crystal, space group, system, method, electron affinity [eV]
yttrium aluminum nitride YAlN2, "Pna21, orthorhombic", "(010) facet, from the bulk band edges", ML-DFT (r2SCAN), 0.30
AlPO4-20, -, "(110) facet, from the bulk band edges", ML-hybrid DFT (HSE06), 2.81